# Predictions of a model fitted to DFT

ML-r2SCAN meta-GGA run on Mn24Fe7Ni48W [Pm] finished: shear modulus G = 81 GPa
ML-r2SCAN meta-GGA run on In28Ga4PdPt8Rh7 [Ibam] finished: shear modulus G = 37.3 GPa
ML-r²SCAN+rVV10 run on Tl4Zr3Te8 [P4_132] finished: shear modulus G = 16.2 GPa
ML-r2SCAN meta-GGA run on Mn6Tl2O9 [P-31m] finished: shear modulus G = 36.9 GPa
ML-r2SCAN meta-GGA run on Mg8TiAu2 [P-3m1] finished: shear modulus G = 27.5 GPa
ML-r2SCAN meta-GGA run on NaBa7Sb3S3 [R3] finished: shear modulus G = 18.0 GPa
ML-r2SCAN meta-GGA run on ScNi9Sb2 [P4/mmm] finished: shear modulus G = 81 GPa
ML-r2SCAN meta-GGA run on Y3GaO6 [Cmc2_1] finished: shear modulus G = 68 GPa
ML-r2SCAN meta-GGA run on GdGe6TaO16 [P1] finished: shear modulus G = 35.3 GPa
ML-r2SCAN meta-GGA run on TiNb8Ni3Pd4 [P4/mmm] finished: shear modulus G = 61 GPa
ML-r2SCAN meta-GGA run on Y2Zn8Ga7Co5 [P4/nmm] finished: shear modulus G = 54 GPa
ML-r²SCAN+rVV10 run on AgIn2SbTe2 [Cm] finished: shear modulus G = 15.6 GPa
ML-r2SCAN meta-GGA run on Ti3ZnN [P-31m] finished: shear modulus G = 90 GPa
ML-r2SCAN meta-GGA run on Sr3PAg4 [P4/mmm] finished: shear modulus G = 20.0 GPa
ML-r²SCAN+rVV10 run on Er6MnGe5Te5 [C2/m] finished: shear modulus G = 41.2 GPa
ML-r2SCAN meta-GGA run on InTiSe3 [P-31m] finished: shear modulus G = 18.2 GPa